Machine-learning estimates, not calculations

Task: estimate the ML-estimated r2SCAN+rVV10 result for tetragonal Pt3Ge(211) on top of tetragonal SnO2(101) (remark: this method failed a lab check: work of separation).
Answer: work of separation (WoS) 1.62 J/m2

Task: estimate the ML-estimated r2SCAN+rVV10 result for cubic PdAs2(100) on top of hexagonal MgB2(10-11).
Answer: work of separation (WoS) 1.7 J/m2

Q: What does ML-estimated r2SCAN+rVV10 give for Pm-3m VRh3(100) on Pnma Ru4Si3(001)?
A: The work of separation (WoS) is 5.04 J/m2.

Q: What does ML-estimated r2SCAN+rVV10 give for Fd-3m LiGa(111) on I4/mmm Gd2BiO2(103)?
A: The work of separation (WoS) is 0.89 J/m2.

Task: estimate the ML-estimated r2SCAN+rVV10 result for Pm-3m PrB6(111) on P63/mmc Ti2GaC(0001).
Answer: work of separation (WoS) 3.89 J/m2

Task: estimate the ML-estimated r2SCAN+rVV10 result for Pnma SrSnO3(010) on Fm-3m TbN(100).
Answer: work of separation (WoS) 2 J/m2

Q: What does ML-estimated r2SCAN+rVV10 give for cubic Pt(111) on top of monoclinic Pd5B2(201)?
A: The work of separation (WoS) is 3.45 J/m2.

Task: estimate the ML-estimated r2SCAN+rVV10 result for R-3m MgAl2Se4(0001) on C2/m Zn2V2O7(110).
Answer: work of separation (WoS) 0.27 J/m2

Q: What does ML-estimated r2SCAN+rVV10 give for tetragonal Pt2Si(101) on top of tetragonal CoSn2(110)?
A: The work of separation (WoS) is 2.09 J/m2.

Task: estimate the ML-estimated r2SCAN+rVV10 result for the Pb(001)/N-terminated MoN(11−20) interface (remark: this method has passed no lab check, and failed one on pairs that react).
Answer: interfacial cleavage energy 0.67 J/m2

Q: What does ML-estimated r2SCAN+rVV10 give for P63/mcm Ti5Si3(10-10) on Fm-3m ScAs(100)?
A: The work of separation (WoS) is 2.55 J/m2.

Q: What does ML-estimated r2SCAN+rVV10 give for trigonal CaCd2P2(0001) on top of orthorhombic SrV2O6(100)?
A: The work of separation (WoS) is 0.44 J/m2.

Task: estimate the ML-estimated r2SCAN+rVV10 result for monoclinic CoGe(100) on top of cubic HoTl(100).
Answer: work of separation (WoS) 3.5 J/m2

Q: What does ML-estimated r2SCAN+rVV10 give for the Mg(0001)/anatase-type TiO2(101) interface (remark: this method failed a lab check: a work of adhesion's change between two substrates)?
A: The interfacial cleavage energy is 1.15 J/m2.

Task: estimate the ML-estimated r2SCAN+rVV10 result for tetragonal Ga2AsP(001) [zincblende (100)] on top of cubic KMgH3(100).
Answer: work of separation (WoS) 0.92 J/m2

Task: estimate the ML-estimated r2SCAN+rVV10 result for tetragonal FePt(100) on top of tetragonal NbGa3(112).
Answer: work of separation (WoS) 3.75 J/m2